## Ba3Sn2 (P43212), In on Sn's site
ML-HSE results
remark: further charges may be stable
transition level above valence band (+1/0): 0.2 eV

## Sr₃Al₃Ge₂SbO₁₄ (P321, trigonal), carbon substituting for antimony
ML-r2SCAN with HSE06 band edges results
remark: further charges may be stable
transition level above valence band (+1/0): 1.4 eV

## cesium potassium arsenide CsK₂As (Fm-3m, cubic), oxygen substituting for arsenic
ML-r2SCAN+rVV10 with HSE06 band edges results
remark: further charges may be stable
transition level above valence band (+1/0): 1.0 eV

## Ga4AlSb5 (R3m), Sb on Al's site
ML-HSE results
remark: further charges may be stable
transition level above valence band (+1/0): 0.8 eV

## strontium scandium gallium sulfide Sr₂ScGaS₅ (Cmc2₁, orthorhombic), zirconium substituting for scandium
ML-DD-RSH-CAM results
remark: further charges may be stable
transition level above valence band (+1/0): 2.8 eV

## copper niobium nitride CuNbN₂ (R-3m, rhombohedral), silicon substituting for nitrogen
ML-HSE results
remark: further charges may be stable
transition level above valence band (+1/0): 0.9 eV

## Sr₂TeF₂ (I4/mmm, tetragonal), antimony substituting for tellurium
ML-HSE results
remark: further charges may be stable
transition level above valence band (+1/0): 0.6 eV

## InVO4 (P2/c), Sn on In's site
ML-r2SCAN with HSE06 band edges results
remark: further charges may be stable
transition level above valence band (+1/0): 2.5 eV

## Hf₈Mg₁₆TcMo₂O₄₀ (I-4, tetragonal), oxygen self-interstitial
ML-HSE results
remark: further charges may be stable
transition level above valence band (+1/0): 0.6 eV

## Tb2MgS4 (Pca21), interstitial H
ML-DD-RSH-CAM results
remark: further charges may be stable; 4f levels left out
transition level above valence band (+1/0): 2.2 eV

## rubidium nickel bromide RbNi₂Br₅ (I4/mcm, tetragonal), bromine vacancy
ML-r2SCAN+rVV10 with HSE06 band edges results
remark: further charges may be stable
transition level above valence band (+1/0): 1.4 eV

## BaGe2As2 (P42mc), Se on As's site
ML-r2SCAN+rVV10 with HSE06 band edges results
remark: further charges may be stable
transition level above valence band (+1/0): 0.7 eV

## Ge₂Bi₂O₇ (C2/c, monoclinic), oxygen self-interstitial
ML-r2SCAN with HSE06 band edges results
remark: further charges may be stable
transition level above valence band (+1/0): 0.7 eV

## strontium zinc oxide SrZnO₂ (Pnma, orthorhombic), chlorine substituting for oxygen
ML-r2SCAN with HSE06 band edges results
remark: further charges may be stable
transition level above valence band (+1/0): 3.8 eV

## barium tantalum oxide BaTa₂O₆ (P-31m, trigonal), oxygen self-interstitial
ML-HSE results
remark: further charges may be stable
transition level above valence band (+1/0): 1.1 eV

## K2CaSb(SH)S3 (P-1), Ba on S's site
ML-r2SCAN with HSE06 band edges results
remark: further charges may be stable
transition level above valence band (+1/0): 2.1 eV

## Mg₂TeS (P3m1, trigonal), tellurium self-interstitial
ML-r2SCAN+rVV10 with HSE06 band edges results
remark: further charges may be stable
transition level above valence band (+1/0): 0.5 eV

## As₂Ir₂SeS (P-1, triclinic), sulfur vacancy
ML-DD-RSH-CAM results
remark: further charges may be stable
transition level above valence band (+1/0): 0.5 eV

## Hf₂ON₂ (I4/mmm, tetragonal), fluorine substituting for oxygen
ML-r2SCAN with HSE06 band edges results
remark: further charges may be stable
transition level above valence band (+1/0): 3.0 eV

## potassium thorium oxide K₂Th₂O₅ (Pnna, orthorhombic), oxygen vacancy
ML-DD-RSH-CAM results
remark: further charges may be stable
transition level above valence band (+1/0): 5.3 eV

## SiSe2 (P-3m1), Br on Se's site
ML-HSE results
remark: further charges may be stable
transition level above valence band (+1/0): 1.2 eV

## rhodium fluoride RhF₃ (R-3c, rhombohedral), fluorine vacancy
ML-DD-RSH-CAM results
remark: further charges may be stable
transition level above valence band (+1/0): 1.8 eV

## PdGeS3 (C2/m), P on S's site
ML-r2SCAN+rVV10 with HSE06 band edges results
remark: further charges may be stable
transition level above valence band (+1/0): 0.7 eV

## Cu2CdSiTe4 (P4/n), Cl on Te's site
ML-DD-RSH-CAM results
remark: further charges may be stable
transition level above valence band (+1/0): 1.3 eV